{"compound": "Ac2Lu14Se7SO16", "space_group": "P63/mmc", "method": "ML-r2SCAN+rVV10", "modulus of elasticity [GPa]": 152}
{"compound": "Ba2Sr2Y3Al3O13", "space_group": "Imma", "method": "ML-r2SCAN meta-GGA", "modulus of elasticity [GPa]": 190}
{"compound": "Sn2S3O8", "space_group": "Cmcm", "method": "ML-r2SCAN meta-GGA", "modulus of elasticity [GPa]": 25}
{"compound": "Pd3AuAl2", "space_group": "P21/m", "method": "ML-r2SCAN meta-GGA", "modulus of elasticity [GPa]": 149}
{"compound": "SrAg2GaSi", "space_group": "I4mm", "method": "ML-r2SCAN meta-GGA", "modulus of elasticity [GPa]": 90}
{"compound": "La4Ga3Ge", "space_group": "Pmm2", "method": "ML-r2SCAN meta-GGA", "modulus of elasticity [GPa]": 81}
{"compound": "V6BiP", "space_group": "Pmna", "method": "ML-r2SCAN meta-GGA", "modulus of elasticity [GPa]": 225}
{"compound": "Cu2Al2Te3Se", "space_group": "Fmm2", "method": "ML-r2SCAN+rVV10", "modulus of elasticity [GPa]": 71}